K9La3Cu3Tc2H31 in P2_1/m, No. 11
functional: ML-DFT (r2SCAN)
hole mass: 16.3 m0

BiOCl monolayer contacted by NiSi2(110)
functional: ML-r²SCAN+rVV10 with HSE06 band edges
remark: this method failed a lab check
n-SBH: -0.07 eV